Estimated by a model fitted to DFT

Calculations on Cr_int carrying total charge +2 in C (diamond-cubic) with ML-predicted r2SCAN yield a migration barrier of 2.58 eV.
Calculations on the Be_B-Cr_i pair in cubic BN with ML-estimated HSE06 (remark: shallow levels aren't counted) yield a transition level above valence band (0/-1) of 5.14 eV.
With ML-estimated HSE06, we obtain for interstitial Mn beside a N_As substitution in zinc-blende GaAs a Fermi-level-dependent binding energy at mid-gap of 0.38 eV.
Calculations on Sc at a Hf site beside a N atom occupying an O site in monoclinic HfO2 with estimated HSE06 yield a binding energy (attraction positive) for N_O(+4) + Sc_Hf(0) → N_O–Sc_Hf(+4) of 1.66 eV.